Surrogate-model predictions

silicon, complex of vanadium on a lattice site and interstitial copper
functional: surrogate HSE
binding energy (positive if they attract) (vanadium_Si(0) + Cu_i(+1) → vanadium_Si–Cu_i(+1)): 0.45 eV

AlN, Hf_i in the +4 charge state, wurtzite
functional: ML-estimated r2SCAN
migration enthalpy: 1.9 eV

θ-Al2O3, Ba_Al-Ge_Al pair
functional: surrogate HSE06
remark: shallow levels aren't counted
+1/0 level relative to the VBM: 1.18 eV

HfO2 in Pca21, Ta on Hf's site next to interstitial Na
functional: ML-HSE06
neutral binding energy: 1.03 eV

BN in F-43m, beryllium atom at an interstitial site beside silicon replacing a boron atom
functional: surrogate HSE06
remark: shallow levels aren't counted
E_C − ε(+3/+1): 2.87 eV

GeO2, +1 state of interstitially diffusing Mn, rutile
functional: estimated r2SCAN
rate-limiting migration barrier: 0.75 eV

sphalerite ZnTe, vacancy of Te next to a vacancy of Te
functional: ML-predicted HSE06
remark: shallow levels aren't counted
ε(+2/0) above the valence band maximum: 1.07 eV

CuAu-type InGaAs2, C at an As site next to Cd on the Ga site, an ordered alloy
functional: ML-HSE06
binding energy for E_F pinned at the valence band's top: -0.05 eV

SiC in F-43m, vacancy-mediated As_Si (V_Si partner) [-2], 3C
functional: ML-predicted r2SCAN
energy barrier for diffusion (excluding formation): 3.6 eV

β-Ga2O3, 1NN complex of substitutional Sn on the Ga site with an interstitial N atom
functional: ML-predicted HSE06
remark: shallow levels aren't counted
transition level above valence band (+1/0): 2.21 eV

zinc-blende InP in F-43m, B_In substitution paired with substitutional boron on the indium sublattice
functional: estimated HSE06
binding energy with the Fermi level at the conduction band's bottom: -0.24 eV

ZrO2 in P42/nmc, Mn migration by the interstitial mechanism, tetragonal, charge +1
functional: ML-estimated r2SCAN
hopping barrier for long-range diffusion: 1.9 eV

periclase (MgO), one Ga atom in place of a host Mg atom adjacent to Mn at an interstitial site
functional: ML-HSE06
binding energy (positive if they attract) (Ga_Mg(+1) + Mn_i(+2) → Ga_Mg–Mn_i(+3)): -0.67 eV

cubic Y2O3 in Ia-3, Al_Y-Fe_Y pair
functional: ML-predicted HSE06
remark: shallow levels aren't counted
thermodynamic charge transition level (-2/-3) from the valence band: 5.47 eV

zinc-blende GaAs, nearest-neighbor pair of a F atom at an interstitial site and substitutional W on the Ga sublattice
functional: ML-predicted HSE06
remark: shallow levels aren't counted
energy of the 0/-1 transition below the conduction band bottom: 0.07 eV

zinc-blende ZnSe, one B atom in place of a host Zn atom adjacent to one S atom in place of a host Se atom
functional: ML-predicted HSE06
reaction energy gain for B_Zn(-1) + S_Se(0) → B_Zn–S_Se(-1): 0.22 eV

HfZrO4 in Pc, Br replacing an O atom paired with S on the O site, an ordered alloy
functional: ML-HSE06
neutral complex dissociation energy: 0.43 eV

α-quartz SiO2, single Cu interstitial paired with one Cu atom in an interstitial position at nearest-neighbour distance
functional: ML-HSE06
binding energy (positive if they attract) (Cu_i(-1) + Cu_i(+1) → Cu_i–Cu_i(0)): 2.58 eV

In2O3, Fe_In–V_In complex with charge -4, bixbyite
functional: ML-estimated HSE06
kinetic barrier to long-range diffusion: 1.89 eV

orthorhombic NiSi, Pd_Si with a neighbouring V_Si
functional: estimated r2SCAN
migration barrier: 1.76 eV

Cu2O in Pn-3m, interstitial Co atoms [0], cuprite
functional: estimated r2SCAN
activation energy for migration: 0.5 eV

wurtzite BeO, N on the O sublattice adjacent to a vacant O site
functional: ML-estimated HSE06
binding energy with the Fermi level at the valence band's top: -1.81 eV

wurtzite ZnO, In_Zn-Sc_Zn complex
functional: ML-predicted HSE06
charge-neutral pair binding energy: -0.45 eV

tungstenite (WS2) in P63/mmc, nearest-neighbour pair of a single W atom replacing S and F substituting for S
functional: ML-HSE06
binding energy (positive if they attract) (F_S(0) + W_S(0) → F_S–W_S(0)): 0.32 eV

zircon, ZrSiO4, Pt_i [+2]
functional: estimated r2SCAN
migration energy: 1.07 eV

c-BAs, 1NN complex of a single La atom replacing B with a single Al atom replacing B
functional: ML-estimated HSE06
binding energy when E_F lies at the valence band's top: -0.05 eV

HfSiO4 in I41/amd, Zn_Hf-F_i complex
functional: estimated HSE06
remark: shallow levels aren't counted
ε(+1/0) − E_V: 0.45 eV

SnO2, As_O with a neighbouring V_O, q = +1, rutile
functional: estimated r2SCAN
activation energy for migration: 2.51 eV

alpha-SnO in P4/nmm, Be on Sn's site next to interstitial H
functional: estimated HSE06
energy released by the reaction Be_Sn(-2) + H_i(+1) → Be_Sn–H_i(-1): 1.21 eV

cubic Sc2O3 in Ia-3, C replacing a Sc atom paired with Ta in place of one Sc atom
functional: ML-estimated HSE06
remark: shallow levels aren't counted
transition level for -3/-4 relative to the VBM: 5.65 eV

diamond-cubic Ge in Fd-3m, O_Ge-Si_Ge pair
functional: ML-estimated HSE06
binding energy (positive if they attract) (between neutral defects): 0.48 eV

alpha-GaN, In on Ga's site next to a vacancy of Ga
functional: ML-estimated HSE06
Fermi-level-dependent binding energy at mid-gap: 0.14 eV